These calculated values have been blurred a little, so none is exact.

For a system consisting of a pair made of yttrium on the hafnium site and yttrium on the hafnium site in polar orthorhombic HfO<sub>2</sub> (No. 29), the approximate hybrid DFT (HSE06) E<sub>b</sub> (energy cost of separating the pair) for neutral pair from neutral constituents is about 0.42 eV.
We report the approximate DFT (r2SCAN) migration energy barrier E<sub>m</sub> parallel to the (0 0 1) plane for interstitial phosphorus diffusion in InGaAs<sub>2</sub> (No. 115, ordered zinc-blende, charge state +1) as about 0.93 eV.
[approximate DFT (r2SCAN)] The activation energy of diffusion for vacancy-assisted diffusion of substitutional nickel on copper sites in Cu (No. 225, fcc) is about 2.5 eV.
The table lists the approximate DFT (r2SCAN) highest saddle-point energy for solute jumps for Ag migration by the vacancy mechanism in TaN (P-6m2, WC-type, on Ta's site, paired with a vacancy of Ta) as about 1.79 eV.
Here the valence band discontinuity ΔE<sub>v</sub> (positive if higher in SrTa<sub>4</sub>O<sub>11</sub>) for the SrTa<sub>4</sub>O<sub>11</sub>(10-12) (P6<sub>3</sub>22)/LaYO<sub>3</sub>(001) (Pnma) heterojunction is given by approximate r²SCAN+rVV10 with HSE06 band edges as about -0.51 eV.
Approximate hybrid DFT (HSE06) | P migration by the interstitial mechanism in GeO2 (P42/mnm, rutile, charge +3) | migration energy (E<sub>m</sub>) for three-dimensional transport | 3.1 eV
Approximate r²SCAN+rVV10 with HSE06 band edges puts the valence band discontinuity ΔE<sub>v</sub> (positive if higher in IrP<sub>3</sub>) for the IrP<sub>3</sub>(100) (Im-3)/SrHfO<sub>3</sub>(101) (Pnma) heterojunction at about 3.5 eV.
In the case of Sb for Si in the film (site 5, with 7 Ti and 1 Ge as neighbours) at a contact of amorphous Ti0.50(Si,Ge)0.50 on Si0.5Ge0.5, sample 21, the energy change on segregation from the bulk from approximate r²SCAN (VASP, relaxed, spin orbit: False) is -1.2 eV.
The approximate HSE06 with spin–orbit coupling functional places the energy change on segregation from the bulk for the B-doped a-Ti<sub>0.50</sub>Si<sub>0.50</sub>/Si contact (wide sample 4, dopant on Si site 2 in plane 1, coordination: 3 Ti + 3 Si) at about -1.4 eV.
The table lists the approximate r²SCAN+rVV10 with HSE06 band edges conduction band discontinuity ΔE<sub>c</sub> (positive if higher in CdCl<sub>2</sub>) for CdCl2 on BiI3 as about 1.06 eV.
Here the GB segregation free energy for titanium containing dissolved arsenic at 900 kelvin is given by approximate DFT (r2SCAN) as about -0.31 eV.
For the migration energy (E<sub>m</sub>) for three-dimensional transport for vacancy-assisted diffusion of substitutional rhenium on zirconium sites in ZrN (No. 225, rock-salt) (remark: The lowest form has the vacancy as far from the guest as the definition allows, so they may repel, and be kept together only by the definition), the approximate DFT (r2SCAN) value is 3.31 eV.
With the approximate hybrid DFT (HSE06) functional, the interface segregation energy E<sub>seg</sub> with respect to bulk Ge for interstitial O at the Ge/Si(110) interface (1.59×10¹⁴/cm²) works out to about -1.59 eV.
The approximate hybrid DFT (HSE06) value of the interface segregation energy E<sub>seg</sub> with respect to bulk Si for Mg_Ge or Mg_Si at the Ge/Si(001) interface (1.69×10¹⁴/cm²) is -0.95 eV.
